Estimates, from a fitted model

ML-estimated band gap [eV]
NbGaSnO6, 3.7
Sr3Nb6Si4O26, 3.7
CdO0.94S0.06, 2.4
Lu1.84Y0.16O3, 5.7
AlI, 2.2
Ba8Ga10B12S41, 3.6
In0.97As1.03Se0.015, 0.47
La0.8Bi1.2S3, 1.1
CsLaTe2, 2.6
CsYbCdS3, 2.7
Cu3NbS3.7Se0.3 [P-43m], 2.5
RbNa4SrB7O14, 4.5
CoIrO6Y2, 0.62
Cu6Te5PF, 1.0
GaS0.47Se0.53, 2.3
BAs3Se2O11, 4.5
Ca0.01VPb0.99O3, 1.6
K0.75Na0.25InSe2, 2.5
Hg2GeS4, 2.2
PbTl2Se4, 0.8
NiClO, 2.6
Cu0.465Ag0.035SnPb1.75S4, 1.2
Sr2Ge3Sb2O2, 1.0
Al0.15In0.85Sb [F-43m], 0.47
CsSrAsS4, 2.9
Mg2S4Ge, 3.2
Ir6In31.9Cu0.1S21, 1.5
CaTi6N8, 1.0
TaO1.99S0.01F, 4.0
Rb3LaO3, 3.6
RbZr2As3O12, 4.9
Ga6MoO12, 3.5